Estimates only: a machine-learned model predicted what each named method would give, and no value below is a calculation or measurement. Some random noise has been added.

For the relaxed separation work (lower of the values for leaving the impurity on the film or on the substrate) of the Au(001)/NaCl(001) (rock salt structure) stack with 0.56 ML of H between the layers (remark: this method failed a lab check: a work of adhesion's change between two substrates), ML-predicted r2SCAN+rVV10 yields 0.49 J/m².
Note on Sn(100) deposited over O at 4.5 atoms per nm² on TaSi2(10-11) (C40 structure) (remark: this method has passed no lab check, and failed one on pairs that react): relaxed work of separation with ML-predicted r2SCAN+rVV10 is about 1.1 J/m².
Applied to the interface between Au(111) and C40-type TaSi2(10-11) containing Cr at an areal density of 13.5 nm^-2 (remark: not checked against measurements), ML-predicted r2SCAN gives the work of separation (relaxed separated slabs minus the joined interface, per unit area, with the impurity on its preferred side) as 2.5 J/m2.
The relaxed work of separation (cost per unit area of detaching the film, with the impurity on the more favourable face) that ML-predicted r2SCAN+rVV10 assigns to a film of TiAl(101) on fluorite-type CaF2(111) with N at an areal density of 3.9 nm^-2 at the interface (remark: this method failed a lab check: a work of adhesion's change between two substrates) is about 0.6 J/m2.
Question: For the AgMg(110)/aluminium diboride-type ScB2(10-11) junction incorporating O at a dose of 2.4e14 cm^-2 (remark: not checked against measurements), what is the relaxed work of adhesion in ML-predicted r2SCAN? Answer: 1.5 J/m2.
In the ML-predicted r2SCAN+rVV10 description of the Zn(0001)/Ti-ended 211 MAX-type Ti2AlC(0001) stack with 0.56 ML of Cl between the layers (remark: this method has passed no lab check, and failed one on pairs that react), the relaxed work of separation (impurity left on the energetically preferred surface) is 0.49 J/m².
Applied to Be(0001) on B-ended aluminium diboride-type TaB2(0001) with 0.38 ML of Cl where the two meet (remark: this method has passed no lab check, and failed one on pairs that react), ML-predicted r2SCAN+rVV10 gives the film-substrate work of separation (including relaxation, with the impurity remaining on the surface where it is more stable) as 0.4 J/m2.
Based on ML-predicted r2SCAN+rVV10, the interfacial work of separation for an interface holding O at 6.1 atoms per nm² between Al(111) and MoSi2(001) (molybdenum disilicide structure) (remark: this method has passed no lab check, and failed one on pairs that react) is estimated at 1.8 J/m2.
Property: relaxed separation work (lower of the values for leaving the impurity on the film or on the substrate); system: the Sn(100)-on-α-cristobalite-type SiO2(111) interface carrying N at an areal density of 4.8 nm^-2 (remark: not checked against measurements); ML-predicted r2SCAN value: 0.7 J/m2.
The value we adopt for the ML-predicted r2SCAN+rVV10 relaxed separation work of the TiN(001)/TaN(10-11) (ε-TaN structure) stack with 7.2 atoms of F per square nanometre between the layers (remark: this method has passed no lab check, and failed one on pairs that react) is 1.3 J/m².
